Estimates, from a fitted model

# ML-estimated lattice constant [Å]; ML-estimated volume per atom [Å³ per atom]
Ho₄PdMg (F4̄3m): 13.74, 27
Mn₃Cu₀.₉₂In₀.₀₈N₀.₈₇ (Pm3̄m): 3.906, 12.1
Mo₀.₉Ru₀.₁ (P6₃/mmc): 5.916, 15.4
ZrBiCu₂ (Fm3̄m): 6.152, 17.5
YbN₂Ge₂ (P3̄m1): 3.739, 14.5
GaNi5Se (P4/mmm): 3.734, 12.6
HfBi (P63/mmc): 4.073, 25
Sc₀.₁Nb₁.₉SeC (P6₃/mmc): 3.311, 14.8
Ho₂₆In₉Ni₈ (P4/mbm): 9.67, 25
La₀.₃₉Gd₀.₆₁ (R3̄m): 4.037, 35
SiGaS₃ (P3̄1m): 5.913, 20
InTl9Se6 (P213): 9.80, 30
Ca₂GaO₃Cl (P4/nmm): 3.845, 14.5
Mn₂Ge₃Se₃ (R3): 6.59, 22
Ti2Si4Ir3 (P41212): 7.72, 14.2
Sr₅Ge₃H (I4/mcm): 8.47, 29